MgSb2Se2S2 (space group Pnma, orthorhombic) by ML-r2SCAN+rVV10 (remark: without LO-TO splitting) => highest zone-center phonon 339 cm⁻¹
Ce3ZnC (space group Pm-3m, cubic) by ML-r²SCAN (remark: without LO-TO splitting) => highest zone-center phonon 275 cm⁻¹
ScTaO4 (scandium tantalate) (space group I4_1md, tetragonal) by ML-r²SCAN (remark: without LO-TO splitting) => highest zone-center phonon 848 cm⁻¹
ZrCo3HgRu3 (space group Pm-3m, cubic) by ML-r²SCAN (remark: without LO-TO splitting) => highest zone-center phonon 246 cm⁻¹
C4H12O3V2 (space group C2/c, monoclinic) by ML-r2SCAN+rVV10 (remark: without LO-TO splitting) => highest zone-center phonon 3149 cm⁻¹
CaLuYO4 (space group Pnma, orthorhombic) by ML-HSE06 (remark: without LO-TO splitting) => highest zone-center phonon 645 cm⁻¹
Sn4P6N12Se (space group Cm, monoclinic) by ML-r²SCAN (remark: without LO-TO splitting) => highest zone-center phonon 1255 cm⁻¹
HgB18Sb3N2 (space group P-1) by ML-r²SCAN (remark: without LO-TO splitting) => highest zone-center phonon 1389 cm⁻¹
Rb3Ba2CaIn2P15 (space group C2/m) by ML-r2SCAN+rVV10 (remark: without LO-TO splitting) => highest zone-center phonon 481 cm⁻¹
In5Ni2Rh2Se (space group P4/mmm, tetragonal) by ML-r²SCAN (remark: without LO-TO splitting) => highest zone-center phonon 224 cm⁻¹
Cs3Na4Zn4HgF17 (space group Fd-3m) by ML-r²SCAN (remark: without LO-TO splitting) => highest zone-center phonon 483 cm⁻¹
cubic SrTcO3 by ML-r2SCAN+U (remark: without LO-TO splitting) => highest zone-center phonon 680 cm⁻¹
Ba2Fe7RhO14 (space group Pc) by ML-HSE06 (remark: without LO-TO splitting) => highest zone-center phonon 771 cm⁻¹
Ba3Ti2O7 (space group I4/mmm, tetragonal) by ML-PBE0 (remark: without LO-TO splitting) => highest zone-center phonon 610 cm⁻¹
Y5AlSi6S21 (space group C2) by ML-PBE0 (remark: without LO-TO splitting) => highest zone-center phonon 623 cm⁻¹
Sn6H12CrO14P2 (space group P-1) by ML-r2SCAN+U+rVV10 (remark: without LO-TO splitting) => highest zone-center phonon 3610 cm⁻¹
LaScNiP2 (space group P63mc) by ML-r²SCAN (remark: without LO-TO splitting) => highest zone-center phonon 350 cm⁻¹
MgCuCS3 (space group P2_1, monoclinic) by ML-r2SCAN+rVV10 (remark: without LO-TO splitting) => highest zone-center phonon 1164 cm⁻¹
Sr9Hf4B2N8 (space group Cmcm, orthorhombic) by ML-r²SCAN (remark: without LO-TO splitting) => highest zone-center phonon 889 cm⁻¹
NaAu2CoO6 (space group R-3, rhombohedral) by ML-r²SCAN (remark: without LO-TO splitting) => highest zone-center phonon 629 cm⁻¹
U3O8 (space group Cmcm) by ML-r2SCAN+U (remark: without LO-TO splitting) => highest zone-center phonon 798 cm⁻¹
RbScO2 (space group P212121) by ML-r2SCANh (remark: without LO-TO splitting) => highest zone-center phonon 740 cm⁻¹
Ba2Nb2O7 (space group Cmcm, orthorhombic) by ML-r2SCANh (remark: without LO-TO splitting) => highest zone-center phonon 868 cm⁻¹
Zn8Au2In (space group C2/m, monoclinic) by ML-r²SCAN (remark: without LO-TO splitting) => highest zone-center phonon 201 cm⁻¹
WAs2Te2 (space group Pna21) by ML-r²SCAN (remark: without LO-TO splitting) => highest zone-center phonon 278 cm⁻¹
Cs3EuAg2Cl7 (space group Pnma) by ML-r2SCAN+rVV10 (remark: without LO-TO splitting) => highest zone-center phonon 241 cm⁻¹
Cr6Se2S7 (space group Pca2_1, orthorhombic) by ML-r²SCAN (remark: without LO-TO splitting) => highest zone-center phonon 379 cm⁻¹
Lu2V2Ru3O13 (space group Imma, orthorhombic) by ML-r2SCAN+U (remark: without LO-TO splitting) => highest zone-center phonon 789 cm⁻¹
Sr2LaFe3O8 (space group P4/mmm, tetragonal) by ML-r2SCAN+U (remark: without LO-TO splitting) => highest zone-center phonon 695 cm⁻¹
ordered Ba0.5Sr1.5Al3CoSn4 (space group R-3m, rhombohedral) by ML-r2SCAN+rVV10 (remark: without LO-TO splitting) => highest zone-center phonon 327 cm⁻¹
NdIn2Cl5 (space group Pnma, orthorhombic) by ML-r2SCAN+rVV10 (remark: without LO-TO splitting) => highest zone-center phonon 246 cm⁻¹
RbCl·H2O (space group Pmm2, orthorhombic) by ML-r2SCAN+rVV10 (remark: without LO-TO splitting) => highest zone-center phonon 3670 cm⁻¹